None of the values below was calculated or measured; each is a machine-learned estimate of what the named method would yield. Some random noise has been added.

ML-estimated r2SCAN+rVV10 puts the relaxed work of adhesion for Zn(0001) on W-ended WC(0001) (tungsten carbide structure) with an amount of F equivalent to 0.56 ML between them (remark: this method has passed no lab check, and failed one on pairs that react) at 0.5 J/m2.
ML-estimated r2SCAN relaxed work of separation (cost per unit area of detaching the film, with the impurity on the more favourable face) for an interface holding 10.3 atoms of Zr per square nanometre between Cd(0001) and HfC(001) (rock salt structure) (remark: not checked against measurements): 2.5 J/m2.
For the dopant segregation energy (positive if the dopant prefers the semiconductor interior to every interface site) for an interstitial vanadium atom at the interface that Si(001) forms with YH2 (relaxed from COD 9009050) (remark: an idealized interface), the ML-estimated r2SCAN value is -0.06 eV.
Density functional theory with ML-estimated HSE06 puts the binding energy (separated minus paired, all defects neutral) for the nearest-neighbour configuration of the F-on-S substitution and an extra Cr atom on the monolayer in monolayer WS2 at 2.9 eV.
Going by ML-estimated HSE06, the defect-pair binding energy for substitutional Sr on the Si site and the Sr_Si substitutional defect side by side in Si (Fd-3m) (remark: all defects neutral) should be 2.10 eV.
Q: What is the ML-estimated r2SCAN+rVV10 relaxed work of separation (impurity left on the energetically preferred surface) for the Sn(100)-on-FeSi-type CoSi(110) interface carrying F at 1/2 monolayer coverage (remark: this method has passed no lab check, and failed one on pairs that react)? A: 0.90 J/m².
